Surrogate-model predictions

theta-Al2O3 (space group C2/m), Hf_Al substitutional defect as a nearest neighbour of one Cu atom in an interstitial position by ML-estimated HSE06 -> binding energy of the complex formed via Hf_Al(-1) + Cu_i(-1) → Hf_Al–Cu_i(-2) 0.84 eV